Source of all values: a machine-learned model estimating the named method's output, not calculations or measurements. Some random noise has been added.

Going by ML-predicted HSE06, the binding energy for Ge (Fd-3m) containing a single Cu interstitial and La substituting for Ge as nearest neighbours (remark: all defects neutral) should be 1.90 eV.
As for Ir(111) on rutile-type OsO2(110) with S at a coverage of 0.60 ML between them (remark: not checked against measurements), the relaxed work of separation (cost per unit area of detaching the film, with the impurity on the more favourable face) with ML-predicted r2SCAN comes out at about 1.0 J/m2.
ML-predicted r2SCAN predicts the bulk-to-interface transfer energy (dopant energy at the best interface site minus that in the semiconductor) for one Cr atom in an interstitial position at the interface of YS on Si(111) (remark: an idealized interface) to be about -0.8 eV.
The predicted dopant segregation energy (positive if the dopant prefers the semiconductor interior to every interface site) for the Gd3Si5/SiGe(110) interface with interstitial Ni (remark: an idealized interface), using ML-predicted r2SCAN, is -2.4 eV.
What does ML-predicted HSE06 give for the neutral-pair binding energy of a single Al atom replacing Ti adjacent to substitutional Cl on the O site in TiO2 (I41/amd)? 3.6 eV.
The table lists the ML-predicted HSE06 association energy (energy released on pairing, with all species neutral) for the nearest-neighbour pair of Au substituting for Ge and Ti on the Ge sublattice in Ge (Fd-3m) as 0.8 eV.
The ML-predicted HSE06 value of the pair binding strength (energy by which the neutral pair lies below its separate neutral constituents) for a complex of one C atom in place of a host Y atom and the V_Y defect at nearest-neighbour separation in bixbyite Y2O3 is about 5.46 eV.
We report the ML-predicted HSE06 overall cluster binding energy (all species neutral, positive when more stable than the fully separated parts) for the vacancy-centred B3V cluster in Ge as 0.3 eV.
Question: For a substitutional In atom at the boundary between SiGe(001) and a film of Pt3Si (cementite type) (remark: an idealized interface), what is the segregation energy (minimum dopant energy over interface sites minus its energy within the semiconductor) in ML-predicted r2SCAN? Answer: about -0.9 eV.
For a film of Ag(001) on corundum-type In2O3(0001) with H at a coverage of 0.40 ML at the interface (remark: this method failed a lab check: a work of adhesion's change between two substrates), the relaxed work of separation (impurity left on the energetically preferred surface) at the ML-predicted r2SCAN+rVV10 level of theory is about 0.6 J/m².
When the Pt-on-Si substitution immediately neighbouring Zn occupying one Si site in SiGe, ordered as zinc blende (the real alloy is random) is treated with ML-predicted HSE06, the pair binding energy (neutral charge states, negative if unbound) is 0.0 eV.
As for the W-on-Si substitution adjacent to interstitial Cu in SiGe (F-43m), the pair binding strength (energy by which the neutral pair lies below its separate neutral constituents) with ML-predicted HSE06 comes out at 1.8 eV.
The ML-predicted r2SCAN+rVV10 number for the work of separation (relaxed separated slabs minus the joined interface, per unit area, with the impurity on its preferred side) of the interface between Ni(001) and CaF2(111) (fluorite structure) containing 5.6e14 atoms/cm² of P (remark: this method failed a lab check: a work of adhesion's change between two substrates) is 0.5 J/m².
ML-predicted r2SCAN predicts the segregation energy (energy change on moving the dopant from inside the semiconductor to its most stable interface site) for a single Pd interstitial at an interface site in the K/Si(111) stack (remark: an idealized interface) to be -1.2 eV.
[ML-predicted HSE06] The neutral-interstitial binding energy for silicon containing one Li atom in an interstitial position attached to the CV complex is 2.71 eV.
